Task: estimate the ML-r2SCAN result for CuO₆Sr₂Ta (Fm3̄m).
Answer: m_e* 2.4 mₑ

Q: What does ML-r2SCAN give for amorphous yttrium zirconium hafnium silicon oxide (Y₀.₅₈Zr₀.₂Hf₀.₁₃Si₀.₀₉O₁.₇₁) (remark: a learned potential made the glass)?
A: The static k value is 19.

Q: What does an ML model of a dielectric-dependent hybrid + spin-orbit coupling give for the β-In₀.₅Al₁.₅O₃/β-Al₁.₂₅In₀.₅Ga₀.₂₅O₃ heterojunction (substrate: β-AlIn₀.₂₅Ga₀.₇₅O₃(001)) (remark: this method failed a lab check)?
A: The electron barrier from β-Al₁.₅In₀.₅O₃ into β-Al₁.₂₅In₀.₅Ga₀.₂₅O₃ is -0.4 eV.

Task: estimate the ML-r²SCAN+U result for O₄ScV₂ (I4₁/amd).
Answer: formation energy -2.9 eV per atom

Task: estimate the ML-r2SCAN result for AgAs₂CaCu₂ (P3̄m1).
Answer: predicted band-gap energy 0.0 eV

Task: estimate the ML-r²SCAN+rVV10 result for cubic PrH₂(111) deposited on orthorhombic K₂S₃(100) (remark: this method failed a lab check).
Answer: work per unit area to separate the interface into two free surfaces 1.4 J/m²

Task: estimate the ML-HSE06 result for the (001) surface of SrAg2SiS4 (I222) (from the bulk band edges).
Answer: ionization potential (IP) 5.1 eV

Task: estimate the ML-r²SCAN, quasi-harmonic to first order result for hafnium titanate (I4₁/amd).
Answer: α_V/3 at 300 K (r2SCAN) 2 ppm/°C

Q: What does ML-r²SCAN+rVV10 with HSE06 band edges give for Pt(111) on TiO2(101) (anatase structure)?
A: The n-type SBH is 0.6 eV.

Q: What does ML-r2SCAN give for Sr2Ca2SnGe (Pnma)?
A: The static k value is 25.

Q: What does ML-HSE06 give for CaCd₃Fe₂O₁₀Tl₂Zr₂ (I4/mmm)?
A: The effective mass of holes is 2.8 mₑ.

Task: estimate the ML-r2SCAN result for the interface between YZn₃ and Ge(111).
Answer: specific interface energy γ_i 0.2 J/m²

Q: What does ML-HSE06 give for Ca₂Ge₂KLiSn₂ (Pnma)?
A: The predicted band-gap energy is 0.2 eV.

Q: What does ML-HSE06 give for a Li dopant on a Hg site in HgMg₂Te₃ (Cc) (remark: further charges may be stable)?
A: The charge-state transition level (0/−1) referenced to the VBM is 0.2 eV.

Q: What does ML-PBEsol give for a (112)-oriented surface of Al₄₇Mg₁₆Mn (I4/mmm)?
A: The E_surf is 1.0 J/m².

Task: estimate the ML-r²SCAN+rVV10 with HSE06 band edges result for BiOCl monolayer/Sn(101) (remark: this method failed a lab check).
Answer: n-type SBH -0.2 eV

Task: estimate the ML-r2SCAN result for a (001)-oriented surface of OS₂Sc₂ (P4₁) (from the bulk band edges).
Answer: ionization potential (IP) 6.2 eV

Task: estimate the ML-r²SCAN+rVV10 result for a (001)-oriented surface of AsGa₂GeP₃Zn (Cm).
Answer: ionization potential (IP) 5.1 eV

Task: estimate the ML-r²SCAN+rVV10 with HSE06 band edges result for I-43m Li3NbO4(100) on Pm-3m BaSnO3(110), fit 2.
Answer: hole barrier from Li₃NbO₄ into BaSnO₃ 0.3 eV

Q: What does ML-r2SCAN give for BaCuPtSc (Amm2)?
A: The modulus of elasticity in shear is 19 GPa.

Task: estimate the ML-r2SCAN result for ZrY6Cu (P4/mmm).
Answer: bulk modulus 47 GPa

Q: What does ML-HSE06 + spin-orbit coupling give for AlAs0.125P0.875/AlAs0.5P0.5 on GaAs(001) (remark: this method failed a lab check)?
A: The hole barrier from AlAs₀.₁₂₅P₀.₈₇₅ into AlAs₀.₅P₀.₅ is -0.1 eV.

Task: estimate the ML-r2SCAN result for CaSn3 on ZnO(0001).
Answer: specific interface energy γ_i -1.4 J/m²

Task: estimate the ML-r²SCAN with HSE06 band edges result for a native As interstitial in AlAsGa₂Te₃ (P222₁) (remark: further charges may be stable).
Answer: charge-state transition level (0/−1) referenced to the VBM 0.7 eV

Task: estimate the ML-r²SCAN+U result for MoO₆Sr₂Ti (C2/m) (temp. 300 K).
Answer: lattice thermal conductivity κ_pure of isotopically pure material 5 W m-1 K-1

Q: What does ML-HSE06 give for AgAsIn₂Se₂ (Cm)?
A: The predicted band-gap energy is 0.5 eV.

Q: What does ML-r²SCAN+rVV10 give for amorphous gallium phosphorus germanium zinc oxide (Ga₀.₃₁P₀.₃Ge₀.₂₁Zn₀.₁₈O₁.₈₁₅) (remark: a learned potential made the glass)?
A: The formation energy per atom is -2.1 eV per atom.

Task: estimate the ML-r²SCAN with HSE06 band edges result for a Ho dopant on a Se site in Mn₂SSe (P6̄m2) (in the growth limit that most favours this defect) (remark: further charges may be stable).
Answer: defect formation energy at mid-gap 3.6 eV

Q: What does ML-r²SCAN+rVV10 give for amorphous Ag17S50Si33 (remark: a learned potential made the glass)?
A: The E is 37 GPa.

Task: estimate the ML-r2SCAN result for the interface between Ti₃SiC₂ and β-Ga₂O₃(100).
Answer: specific interface energy γ_i -3.2 J/m²

Q: What does ML-r²SCAN with HSE06 band edges give for an O dopant on a N site in aluminium nitride (P6₃mc) (in the growth limit that most favours this defect) (remark: further charges may be stable)?
A: The defect formation energy at mid-gap is -0.3 eV.

Q: What does ML-HSE06 give for a (130)-oriented surface of CuHfNaS₃ (Cmcm) (from the bulk band edges)?
A: The ionization potential (IP) is 5.2 eV.